Hg6Tl2Te (space group Fmmm) by ML-r²SCAN => formation energy -0.05 eV/atom
tetragonal AlBa5I4 (space group I4/m) by ML-r²SCAN => formation energy -1.33 eV/atom
Mg6Zn2Ga (space group Immm) by ML-r²SCAN => formation energy -0.06 eV/atom
monoclinic Mn4O19P5Tl (space group P21) by ML-r²SCAN => formation energy -2.25 eV/atom
monoclinic BeI6Zr (space group Cm) by ML-r2SCAN+D4 => formation energy -0.90 eV/atom
V2SbRh3 (space group Amm2) by ML-r²SCAN => formation energy -0.41 eV/atom
trigonal Al5C2CoGe3Ti4 (space group P3m1) by ML-r²SCAN => formation energy -0.51 eV/atom
monoclinic Bi2Ge2Hg (space group Pm) by ML-r2SCAN+rVV10 => formation energy 0.13 eV/atom